# Estimates from a network trained on simulations for materials that may not exist (not first-principles results)

With ML-r2SCAN+rVV10, we obtain for a-Zr0.51Hf0.22Ti0.14Ta0.13O2.06 (remark: a learned potential made the glass) a formation energy of -3.5 eV/atom. With ML-PBEsol, we obtain for Zr6Mn2Re3C5 [P21/m] a shear modulus of 119 GPa. With ML-r2SCAN, we obtain for ScCr3Fe2N5 [R3m] a shear modulus of 122 GPa. Calculations on 1L arsenene on an Ir(110) electrode with ML-r2SCAN+rVV10 with HSE06 band edges (remark: this method failed a lab check) yield an electron barrier of 0.9 eV. With ML-r2SCAN with HSE06's shift, we obtain for amorphous hafnium silicon oxynitride (Si/(Hf+Si) = 0.26, N/(N+O) = 0.08) (remark: a learned potential made the glass; this method failed a lab check) a predicted Tauc gap of 4.8 eV. With ML-r2SCAN+rVV10, we obtain for amorphous C53H41Al6 at 2.242 g/cm³ (remark: a learned potential made the glass) a formation energy of 0.2 eV/atom. With ML-r2SCAN, we obtain for Th6Ga12SnIr3 [R-3m] a predicted band gap of 0.0 eV. With ML-r2SCAN+rVV10, we obtain for Bi2TeSeS [R-3m] (remark: without LO-TO splitting) a top optical phonon of 222 cm⁻¹. Calculations on PbTiO3/SrHf0.5Ti0.5O3 on KTa0.75Sb0.25O3(001) with an ML model of a dielectric-dependent hybrid + SOC (remark: this method failed a lab check) yield an electron barrier from the first layer into the second of 1.0 eV. With ML-HSE06, we obtain for the (1-12) surface plane of lead diphosphate [P-1] (from the bulk band edges) an ionization potential of 7.7 eV. With ML-r2SCAN, we obtain for the (001) surface plane of Sc2VO4(PO4) [I-4m2] a surface energy of 0.8 J/m². Calculations on Pt3Sn2Ir4Te6 [P-3m1] with ML-r2SCAN+rVV10 yield a bulk modulus of 112 GPa.